Surrogate-model predictions

Si, Pt_Si-V_Si pair with charge +1, diamond-cubic | ML-predicted r2SCAN | activation energy for migration: 1.37 eV
orthorhombic Si2N2O, substitutional Cl on the O site adjacent to Y substituting for Si | ML-HSE06 | stabilization energy of the pair in Cl_O(+1) + Y_Si(+1) → Cl_O–Y_Si(+2): 0.66 eV
α-quartz SiO2 in P3221, Nb on the Si site beside F replacing an O atom | estimated HSE06 (remark: shallow levels aren't counted) | thermodynamic -1/-2 level above the valence band: 7.04 eV
zinc-blende GaAs in F-43m, Hf_Ga-O_As complex | ML-estimated HSE06 | binding energy with the Fermi level at mid-gap: 0.59 eV
MgO in Fm-3m, complex of a single Cr interstitial and P on the Mg sublattice at nearest-neighbour separation | ML-HSE06 | neutral complex dissociation energy: 2.55 eV
4H-SiC in P63mc, complex of B replacing a Si atom and a Mg_Si substitution | ML-predicted HSE06 (remark: shallow levels aren't counted) | charge transition level (0/-1) below the conduction band minimum: 2.44 eV
Rh in Fm-3m, indium hopping via vacancies, fcc, on Rh's site, paired with a vacancy of Rh | estimated r2SCAN | migration barrier: 2.03 eV
monoclinic ZrO2, Mn on Zr's site next to Sr on Zr's site | ML-estimated HSE06 (remark: shallow levels aren't counted) | -1/-2 thermodynamic level below the CBM: 3.67 eV
zinc-blende BAs, nearest-neighbor pair of a chlorine atom at an interstitial site and a beryllium atom at an interstitial site | surrogate HSE06 | neutral binding energy: 0.71 eV
rutile SnO2 in P42/mnm, nearest-neighbour pair of one Mg atom in place of a host Sn atom and an extra Co atom between lattice sites | estimated HSE06 (remark: shallow levels aren't counted) | location of ε(+2/+1) above the valence band edge: 0.18 eV
α-quartz GeO2 in P3121, In_Ge-C_i pair | ML-HSE06 (remark: shallow levels aren't counted) | thermodynamic charge transition level (+1/0) from the valence band: 4.01 eV
wurtzite GaN, substitutional Zn on the Ga sublattice beside Mn at a Ga site | ML-predicted HSE06 | binding energy at E_F = the valence band's top: 0.75 eV
fluorite CaF2, single C interstitial and one N atom in an interstitial position side by side | ML-estimated HSE06 (remark: shallow levels aren't counted) | (+4/+3) level measured from the valence band maximum: 0.89 eV
zincite (ZnO), Fe on Zn's site next to interstitial Mn | ML-HSE06 (remark: shallow levels aren't counted) | +2/+1 thermodynamic level (from VBM): 1.4 eV
monoclinic HfO2, nearest-neighbour configuration of interstitial Fe and substitutional Ca on the Hf site | estimated HSE06 | binding energy (positive if they attract) (Ca_Hf(0) + Fe_i(+3) → Ca_Hf–Fe_i(+3)): 0.9 eV
α-SnO in P4/nmm, C replacing an O atom paired with substitutional Ga on the Sn sublattice | surrogate HSE06 | pair binding energy at total charge -1: 0.26 eV
HfSiO4 in I41/amd, Ti_Hf substitutional defect and substitutional W on the Hf site on neighbouring sites | ML-HSE06 (remark: shallow levels aren't counted) | location of ε(0/-1) above the valence band edge: 3.92 eV
Y3Al5O12 in Ia-3d, C_O with a neighbouring V_O in charge state -2, garnet | ML-estimated r2SCAN | migration energy: 3.46 eV
InGaZnO4 in P2/m, Ba_Ga-N_i complex, an ordered alloy | ML-estimated HSE06 (remark: shallow levels aren't counted) | E(+2/+1) − E_VBM: 0.83 eV
germanium, S on Ge's site next to Te on Ge's site | surrogate HSE06 | binding energy (positive if they attract) (Fermi level at mid-gap): 1.39 eV
cubic Sc2O3, Zr-on-Sc substitution next to one La atom in place of a host Sc atom | surrogate HSE06 | binding energy (positive if they attract) (La_Sc(0) + Zr_Sc(-1) → La_Sc–Zr_Sc(-1)): 0.27 eV
Si3N4, 0 state of Cr on interstitial sites, β-phase | ML-predicted r2SCAN | energy barrier for diffusion (excluding formation): 0.43 eV
bixbyite In2O3 in Ia-3, Ge substituting for In beside a Be atom occupying an In site | surrogate HSE06 (remark: shallow levels aren't counted) | transition level above valence band (+1/0): 0.96 eV
alpha-Al2O3 in R-3c, Sc on Al's site next to a vacancy of O | estimated HSE06 (remark: shallow levels aren't counted) | transition level below conduction band (-1/-2): 0.58 eV
zinc-blende ZnSe, Nb substituting for Zn directly beside a single Li atom replacing Zn | ML-estimated HSE06 | binding energy (positive if they attract) (between neutral defects): 2.37 eV
β-Ga2O3, Ti_Ga-Li_i complex | ML-predicted HSE06 | stabilization energy of the pair in Ti_Ga(0) + Li_i(+1) → Ti_Ga–Li_i(+1): 0.03 eV
wurtzite BeO, complex of scandium in place of one beryllium atom and tellurium in place of one oxygen atom | ML-HSE06 (remark: shallow levels aren't counted) | ε(+1/-1) above the valence band maximum: 7.32 eV
HfZrO4 in Pc, Ti occupying one Zr site in the first coordination shell of a single Y atom replacing Hf, an ordered alloy | ML-estimated HSE06 | neutral complex dissociation energy: 0.26 eV
2H-WSe2 in P63/mmc, Fe at an interstitial site adjacent to the F-on-Se substitution | ML-estimated HSE06 (remark: shallow levels aren't counted) | +2/+1 level, VBM-referenced: 0.17 eV
cubic BN, interstitial Cl next to interstitial Ni | ML-estimated HSE06 | binding energy (positive if they attract) (Cl_i(0) + Ni_i(0) → Cl_i–Ni_i(0)): 1.31 eV
bixbyite Y2O3, vanadium hopping between interstitial positions, +3 charge state | ML-r2SCAN | migration barrier: 1.96 eV
zinc-blende GaSb in F-43m, one Ti atom in place of a host Ga atom and substitutional Te on the Sb site side by side | surrogate HSE06 (remark: shallow levels aren't counted) | +2/0 ionization level above the VBM: 0.57 eV